Neural-network predictions (not first-principles results).

La2Pt2Zn15 (R-3m) / ML-r2SCAN meta-GGA / RMS Fermi velocity: 4.75 ×10⁵ m/s
HfIr2Au (P4/mmm) / ML-r2SCAN meta-GGA / RMS Fermi velocity: 3.88 ×10⁵ m/s